Formula & Space group & Functional & Remark & Result \\
\hline
amorphous niobium lanthanum silicon oxide (La/(Nb+La+Si) = 0.37, Si/(Nb+La+Si) = 0.2) & - & ML-r2SCAN+rVV10 & a learned potential made the glass & mass density ρm 4.95 g cm⁻³ \\
ScRu4In & C2/m, No. 12 & ML-hybrid DFT (HSE06) & - & estimated band-gap energy 0.00 eV \\
SrSc3Si2 & Imma, No. 74 & ML-DFT (r2SCAN) & - & heat of formation -0.53 eV per atom \\
RbLaTi16Ge14O48 & P1, No. 1 & ML-r2SCAN+U+rVV10 & - & bulk modulus B 48.8 GPa \\
LiAl3O6 & P1, No. 1 & ML-r2SCAN+U & - & electron effective mass 3.3 m0 \\
EuTa7O19 & P321, No. 150 & ML-r2SCAN+U & without LO-TO splitting & highest optical phonon frequency at Γ 951 cm⁻¹ \\
Ti alloyed with Zr (T = 650 K) & - & ML-DFT (r2SCAN) & - & free energy change per solute atom on segregation from the bulk to grain boundaries -0.16 eV \\
AlIn2Te3 & Immm, No. 71 & ML-DFT (r2SCAN) & - & bulk modulus B 43.3 GPa \\